compound & method & remark & work of separation [J/m²] \\
\hline
V$_3$SeI$_7$ homobilayer & ML-r²SCAN+rVV10 & this method failed a lab check & 0.23 \\
Li$_2$CrS$_4$ homobilayer & ML-r²SCAN+rVV10 & this method failed a lab check & 0.25 \\
Pd$_2$TlS$_3$ homobilayer & ML-r²SCAN+rVV10 & this method failed a lab check & 0.50 \\
SiP homobilayer & ML-r²SCAN+rVV10 & this method failed a lab check & 0.25 \\
SnBr$_4$O$_{12}$ homobilayer & ML-r²SCAN+rVV10 & this method failed a lab check & 0.46 \\
CrPS$_3$ homobilayer & ML-r²SCAN+rVV10 & this method failed a lab check & 0.27 \\
LaGeI homobilayer & ML-r²SCAN+rVV10 & this method failed a lab check & 0.23 \\
PdSeO$_3$ homobilayer & ML-r²SCAN+rVV10 & this method failed a lab check & 0.41 \\
bilayer Ag2ClF(H2O) & ML-r²SCAN+rVV10 & this method failed a lab check & 0.60 \\
AgBiP$_2$Te$_6$ homobilayer & ML-r²SCAN+rVV10 & this method failed a lab check & 0.30 \\
CrOCl homobilayer & ML-r²SCAN+rVV10 & this method failed a lab check & 0.24 \\
TaOsTe$_4$ homobilayer & ML-r²SCAN+rVV10 & this method failed a lab check & 0.36 \\